# Learned estimates of DFT results for known or invented materials (not first-principles results)

Mg$_{3}$IrF$_{8}$ [C222] by ML-DFT-r2SCAN → estimated energy band gap 1.73 eV
In$_{4}$SnBiAu$_{2}$(100) surface [F$\bar{4}$3m] by ML-DFT-r2SCAN → γ$_{surf}$ 0.47 J m⁻²
La2LuInO6 [C2221] by ML-HSE06, on the structure from r²SCAN → high-frequency dielectric constant (HSE06) 4.09
Ba4Sc2Ta3Ga2Ge8 [Cmcm] by ML-DFT-r2SCAN (remark: without LO-TO splitting) → maximum zone-center phonon frequency (no LO-TO splitting) 279 cm^-1